Wherever a method is named below, the value is a machine-learned estimate of what it would give, not a calculation or measurement. Some random noise has been added.

For the neutral-interstitial binding energy of the defect in Si made by adding a single Ni interstitial to a vacancy with four Be on neighbouring lattice sites, ML-HSE06 yields 1.57 eV.
ML-r2SCAN interface segregation energy (referenced to the dopant inside the semiconductor, negative if the best interface site attracts it) for Ga at a site normally held by Si at the interface that SiGe₃(001) forms with amorphous Dy₀.₆Hf₀.₄O₁.₇ (remark: an idealized interface; a learned potential made the glass): about -0.48 eV.
For a system consisting of Zn(0001) deposited over 12.4 atoms/nm² of Cl on orthorhombic perovskite-type LaScO₃(100) (remark: not checked against measurements), the ML-r2SCAN relaxed separation work (lower of the values for leaving the impurity on the film or on the substrate) is 1.0 J/m².
For the work of adhesion (energy per area to part the interface into relaxed surfaces, leaving the impurity where the energy is lower) for the Bi(0001)-on-tugarinovite-type MoO₂(1̄01) interface carrying F at an areal density of 13.3 nm^-2 (remark: not checked against measurements), the ML-r2SCAN value is about 0.6 J/m².
Within the ML-r2SCAN approximation, the relaxed interfacial work of separation for the Ba(110)/anti-CdI2-type Ta₂C(011̄1) interface after the addition of a sheet density of 1.2e15 O atoms per cm² (remark: not checked against measurements) takes the value 3.0 J/m².
This section concerns Ba<sub>La</sub>–Zr<sub>i</sub> in A-La<sub>2</sub>O<sub>3</sub>, whose binding energy E<sub>b</sub> for neutral defects (energy cost of separating the pair) in ML-HSE06 is 4.57 eV.
